These calculated values have been blurred a little, so none is exact

2H-MoS2 in P63/mmc, hexagonal, phosphorus atom occupying a sulfur lattice site paired with a tantalum atom occupying a molybdenum lattice site by approximate HSE06 -> binding energy (positive if they attract) (P_S(-1) + Ta_Mo(-1) + 2 h⁺ → P_S–Ta_Mo(0)) -0.15 eV
cubic GaAs, oxygen atom occupying an arsenic lattice site paired with a silicon atom occupying an arsenic lattice site by approximate HSE06 -> binding energy (positive if they attract) (O_As(+1) + Si_As(-1) → O_As–Si_As(0)) 0.6 eV